RuIn2 [Fm-3m] was studied in ML-r²SCAN, where its daylight transmittance of a 10 nm film equals 38.3 %.